Sr3PtSn (Pnma), (102) surface; ML-r2SCAN; work function φ: 2.67 eV
NaY2S3 (P-3m1), (01-13) surface; ML-r2SCAN; work function φ: 2.55 eV
(103) Au2Pd surface (I4/mmm); ML-r2SCAN; work function φ: 5.26 eV
Hf2Zr2O (P-3), (11-21) surface; ML-r2SCAN; work function φ: 3.76 eV